Estimates for ideal, clean interfaces

{"formula": "Ba(110)–YVO4(110) interface", "xc": "ML-predicted r²SCAN+rVV10", "remark": "this method failed a lab check: a work of adhesion's change between two substrates", "work of separation [J/m²]": 1.09}
{"formula": "Bi(01-12)/δ-NbN(100) interface", "xc": "ML-predicted r²SCAN+rVV10", "work of separation [J/m²]": 1.04}
{"formula": "Fm-3m Al(100) on I4/mcm TiSb2(110)", "xc": "ML-predicted r²SCAN+rVV10", "work of separation [J/m²]": 1.79}
{"formula": "RbAgO(110)/CaAgAs(10-10) interface", "xc": "ML-predicted r²SCAN+rVV10", "work of separation [J/m²]": 0.7}
{"formula": "Mo(110)/Ni3Sn4(001) interface", "xc": "ML-predicted r²SCAN+rVV10", "work of separation [J/m²]": 3.56}
{"formula": "Co2MnSn(110)/Cu2O(110) interface", "xc": "ML-predicted r²SCAN+rVV10", "remark": "this method failed a lab check: work of separation", "work of separation [J/m²]": 2.22}
{"formula": "Ti3InN(111)/InGaO3(0001) interface", "xc": "ML-predicted r²SCAN+rVV10", "remark": "this method failed a lab check: work of separation", "work of separation [J/m²]": 3.52}
{"formula": "YB2(10-11)/BaAgSb(0001) interface", "xc": "ML-predicted r²SCAN+rVV10", "remark": "this method failed a lab check: work of separation", "work of separation [J/m²]": 0.71}